ML estimates for materials that may not exist:

Formula; Method; Remark; Result
In0.6875Al0.3125As0.25P0.75/InxAl1−xAs (x = 0.125) heterojunction on InP(001); ML-HSE06 + spin-orbit coupling; this method failed a lab check; VBM of In0.6875Al0.3125As0.25P0.75 relative to In0.125Al0.875As -0.09 eV
In0.875Al0.125P/In0.9375Al0.0625As0.125P0.875 on InP(001); ML-HSE06 + spin-orbit coupling; this method failed a lab check; VBM of In0.875Al0.125P relative to In0.9375Al0.0625As0.125P0.875 -0.08 eV
Mg0.375Cd0.0625Zn0.5625O/ZnO on In0.3125Al0.6875N(0001); ML-HSE06 + spin-orbit coupling; this method failed a lab check; VBM of Mg0.375Cd0.0625Zn0.5625O relative to ZnO -0.32 eV
InxGa1−xAs (x = 0.5625)/Al0.375Ga0.625As0.8125P0.125Sb0.0625 heterojunction on In0.5Ga0.5As(001); ML-HSE06 + spin-orbit coupling; this method failed a lab check; VBM of In0.5625Ga0.4375As relative to Al0.375Ga0.625As0.8125P0.125Sb0.0625 0.02 eV
In0.4375Ga0.5625As0.75Sb0.25/GaAs1−xPx (x = 0.8125) heterojunction on GaSb(001); ML-HSE06 + spin-orbit coupling; this method failed a lab check; VBM of In0.4375Ga0.5625As0.75Sb0.25 relative to GaAs0.1875P0.8125 0.09 eV
InxGa1−xP (x = 0.3125)/InP heterojunction on InP(001); ML-HSE06 + spin-orbit coupling; this method failed a lab check; VBM of In0.3125Ga0.6875P relative to InP 0.28 eV
CdxMg1−xSe (x = 0.5)/InxAl1−xAs (x = 0.375) heterojunction on GaAs(001); ML-HSE06 + spin-orbit coupling; this method failed a lab check; VBM of Cd0.5Mg0.5Se relative to In0.375Al0.625As -1.00 eV
GaAs0.125Sb0.875/GaAs0.75Sb0.25 on GaAs(001); ML-HSE06 + spin-orbit coupling; this method failed a lab check; VBM of GaAs0.125Sb0.875 relative to GaAs0.75Sb0.25 0.65 eV